Machine-learning estimates, not calculations

| compound | method | W$_{sep}$ [J/m2] |
|---|---|---|
| P4$_{2}$/mnm V$_{8}$N(100) deposited on Pm$\bar{3}$m NbO(110) | estimated r2SCAN+rVV10 | 3.3 |
| P6$_{3}$/mmc Zr(0001) deposited on P$\bar{3}$m1 TiTe$_{2}$(0001) | estimated r2SCAN+rVV10 | 2 |
| P6$_{3}$/mmc Na$_{3}$P(10$\bar{1}$0) deposited on R$\bar{3}$m Bi$_{2}$Te$_{2}$S(0001) | estimated r2SCAN+rVV10 | 0.4 |
| Pnma Ir3Si4(100) on Fm-3m TiN(100) | estimated r2SCAN+rVV10 | 2 |